Approximate values from a learned model for known or invented materials (not first-principles results)

Calculations on the junction between SrZr₀.₇₅Sn₀.₂₅O₃ and Sr₀.₅Pb₀.₅Zr₀.₂₅Hf₀.₇₅O₃ on a (001) SrHfO₃ substrate with an ML model of a dielectric-dependent hybrid + spin-orbit coupling (remark: this method failed a lab check) yield a conduction-band offset (second layer minus the first layer) of -0.73 eV.
With an ML model of a dielectric-dependent hybrid + spin-orbit coupling, we obtain for SrSnO3/K0.5Na0.5TaO3 on LaAl0.25Sc0.75O3(001) (remark: this method failed a lab check) a conduction-band offset (second layer minus the first layer) of -0.17 eV.